Learned estimates of DFT results for possibly hypothetical materials

1. B39Ni15W46 metallic glass: ML-r²SCAN (remark: a learned potential made the glass; the modulus is about 15% above a fully relaxed glass's) Young's modulus 281 GPa
2. B16Co10Ni74 metallic glass: ML-r²SCAN (remark: a learned potential made the glass; the modulus is about 15% above a fully relaxed glass's) Young's modulus 133 GPa
3. a-In0.5Sn0.32Ga0.18O1.66: ML-r2SCAN+rVV10 (remark: a learned potential made the glass) Young's modulus 116 GPa
4. a-SiCaTiBOxNy (Si:Ca:Ti:B = 47:24:16:13, O:N = 50:50): ML-r2SCAN+rVV10 (remark: a learned potential made the glass) Young's modulus 109 GPa
5. a-Si34Te62Ti4: ML-r2SCAN+rVV10 (remark: a learned potential made the glass) Young's modulus 19 GPa
6. amorphous Si61C25H14 at 2.249 g/cm³: ML-r2SCAN+rVV10 (remark: a learned potential made the glass) Young's modulus 124 GPa
7. a-SiAlOxNy (Si:Al = 96:4, O:N = 31:69): ML-r2SCAN+rVV10 (remark: a learned potential made the glass) Young's modulus 206 GPa
8. a-GeSiOxNy (Ge:Si = 76:24, O:N = 50:50): ML-r2SCAN+rVV10 (remark: a learned potential made the glass) Young's modulus 112 GPa
9. amorphous W75Nb25 oxide: ML-r2SCAN+rVV10 (remark: a learned potential made the glass) Young's modulus 40 GPa
10. amorphous W56N44 at 3.463 g/cm³: ML-r2SCAN+rVV10 (remark: a learned potential made the glass) Young's modulus 530 GPa
11. a-Hf0.37Y0.29Zr0.23Al0.11O1.8: ML-r2SCAN+rVV10 (remark: a learned potential made the glass) Young's modulus 136 GPa
12. amorphous In36Al31Zn23Ga10 oxide: ML-r2SCAN+rVV10 (remark: a learned potential made the glass) Young's modulus 111 GPa